Rough figures, taken from calculations and perturbed at random

approximate HSE06 run on tetragonal SnO, nearest-neighbor F_O–N_O pair finished: binding energy (positive if they attract) (F_O(+1) + N_O(-1) → F_O–N_O(0)) = 0 eV
approximate HSE06 run on monoclinic ZrO2, nearest-neighbor Sr_Zr–F_i pair (remark: Sr_Zr–F_i(0) can rearrange into a lower defect; the host may rearrange around Sr_Zr–F_i(0); Sr_Zr–F_i can rearrange into a lower defect; the host may rearrange around Sr_Zr(0); the host may rearrange around F_i(0); F_i can rearrange into a lower defect) finished: binding energy (positive if they attract) (Sr_Zr(0) + F_i(0) → Sr_Zr–F_i(0)) = 1.85 eV
approximate HSE06 run on C in Fd-3m, #227, nearest-neighbor O_C–S_C pair finished: binding energy (positive if they attract) (Fermi level at the valence band's top) = 0.39 eV
approximate HSE06 run on m-HfO2, nearest-neighbor In_Hf–Mg_Hf pair (remark: the host may rearrange around In_Hf–Mg_Hf(0)) finished: binding energy (positive if they attract) (between neutral defects) = 0.65 eV
approximate HSE06 run on ZnGaInO4 in P2/m, #10, nearest-neighbor Li_Zn–N_O pair, ordered arrangement of the alloy atoms (remark: the host may rearrange around Li_Zn–N_O(+6); Li_Zn–N_O(+6) may not be converged; N_O(+5) may not be converged) finished: binding energy (positive if they attract) (Li_Zn(+1) + N_O(+5) → Li_Zn–N_O(+6)) = 1.02 eV
approximate HSE06 run on wurtzite ZnO in P63mc, Ga on Zn's site next to N on O's site finished: binding energy (positive if they attract) (Ga_Zn(+1) + N_O(0) → Ga_Zn–N_O(+1)) = -0.21 eV
approximate HSE06 run on molybdenite (MoS2) in P63/mmc, #194, nearest-neighbor F_S–Ta_Mo pair finished: binding energy (positive if they attract) (between neutral defects) = 1.37 eV
approximate HSE06 run on diamond cubic Si in Fd-3m, Sn on Si's site next to interstitial Na finished: binding energy (positive if they attract) (between neutral defects) = 0.3 eV
approximate HSE06 run on 4H-SiC in P63mc, N on C's site next to P on Si's site finished: binding energy (positive if they attract) (Fermi level at mid-gap) = -1.14 eV
approximate HSE06 run on beta-Si3N4 in P63/m, B on Si's site next to O on N's site finished: binding energy (positive if they attract) (B_Si(-1) + O_N(+1) → B_Si–O_N(0)) = 1.94 eV
approximate HSE06 run on zinc-blende InP, nearest-neighbor Be_In–N_P pair finished: binding energy (positive if they attract) (Be_In(-1) + N_P(0) + 3 h⁺ → Be_In–N_P(+2)) = 1.13 eV
approximate HSE06 run on α-Al2O3 in R-3c, C on O's site next to Ge on Al's site finished: binding energy (positive if they attract) (C_O(0) + Ge_Al(+1) → C_O–Ge_Al(+1)) = 1.19 eV
approximate HSE06 run on 2H-WS2 in P63/mmc, N on S's site next to Ta on W's site finished: binding energy (positive if they attract) (N_S(0) + Ta_W(-1) → N_S–Ta_W(-1)) = -0.31 eV
approximate HSE06 run on ordered Hf0.5Zr0.5O2 in Pc, #7, nearest-neighbor La_Hf–Ta_Hf pair, ordered arrangement of the alloy atoms finished: binding energy (positive if they attract) (La_Hf(0) + Ta_Hf(+1) → La_Hf–Ta_Hf(+1)) = 0.22 eV
approximate HSE06 run on alpha-quartz SiO2 in P3221, #154, nearest-neighbor C_O–Cu_i pair finished: binding energy (positive if they attract) (C_O(-2) + Cu_i(+1) → C_O–Cu_i(-1)) = 2.97 eV
approximate HSE06 run on cubic Y2O3 in Ia-3, Ge on Y's site next to a vacancy of O finished: binding energy (positive if they attract) (Ge_Y(+1) + v_O(0) → Ge_Y–v_O(+1)) = 2.11 eV
approximate HSE06 run on wurtzite AlN in P63mc, Ca on Al's site next to Zn on Al's site finished: binding energy (positive if they attract) (Ca_Al(0) + Zn_Al(0) → Ca_Al–Zn_Al(0)) = 0.26 eV
approximate HSE06 run on wurtzite GaN, nearest-neighbor C_N–Sn_Ga pair finished: binding energy (positive if they attract) (C_N(-1) + Sn_Ga(+1) → C_N–Sn_Ga(0)) = 0.91 eV
approximate HSE06 run on zinc-blende ZnSe, nearest-neighbor Li_Zn–V_Zn pair (remark: Li_Zn–v_Zn can rearrange into a lower defect) finished: binding energy (positive if they attract) (Fermi level at mid-gap) = -0.89 eV
approximate HSE06 run on tetragonal TiSrO3 in I4/mcm, #140, nearest-neighbor Na_Sr–V_Sr pair (remark: sensitive to the host's soft mode; the perfect host can distort, which the reference lacks) finished: binding energy (positive if they attract) (Na_Sr(-1) + v_Sr(-2) → Na_Sr–v_Sr(-3)) = 0.02 eV
approximate HSE06 run on fluorite CaF2, nearest-neighbor Y_Ca–F_i pair finished: binding energy (positive if they attract) (Y_Ca(+1) + F_i(-1) → Y_Ca–F_i(0)) = 0.82 eV
approximate HSE06 run on zinc-blende GaAs, nearest-neighbor V_As–H_i pair (remark: v_As–H_i can rearrange into a lower defect; v_As can rearrange into a lower defect) finished: binding energy (positive if they attract) (Fermi level at the valence band's top) = 1.18 eV
approximate HSE06 run on diamond-cubic Ge in Fd-3m, #227, nearest-neighbor Al_Ge–H_i pair finished: binding energy (positive if they attract) (between neutral defects) = 1.52 eV
approximate HSE06 run on MgO in Fm-3m, vacancy of O next to interstitial H finished: binding energy (positive if they attract) (v_O(+2) + H_i(+1) → v_O–H_i(+3)) = -0.91 eV